| Compound | Symmetry | System | Method | Remark | Result |
|---|---|---|---|---|---|
| Ge₇S₁₂F₄ | P-4, #81 | point defect Ni_Ge | ML-DFT-HSE06 | further charges may be stable | transition level above valence band (0/-1) 1.0 eV |
| P4/mmm TaRu(101) on P-4m2 AlInAs2(001) [zincblende (100)] | - | - | ML-r2SCAN+rVV10 with HSE06 band edges | this method failed a lab check | electron barrier 0.6 eV |
| (110) Sn₇GeO₁₆ surface | C2, #5 | - | ML-DFT-r2SCAN | - | ionization potential 7.7 eV |
| B₂SO₆ | C2, #5 | - | ML-r2SCAN+rVV10 | without LO-TO splitting | highest zone-center phonon frequency 1416 cm⁻¹ |